Output of a DFT surrogate for real and hypothetical materials

We ran ML-r2SCAN on Li3O4Re in P2/c and found that its modulus of elasticity in shear is 63 GPa.
We ran ML-HSE06 + spin-orbit coupling on Ge0.90625Sn0.09375/Si0.71875Ge0.28125 on GaAs(110) (remark: this method failed a lab check) and found that its valence-band edge of the first layer above that of the second layer is 0.65 eV.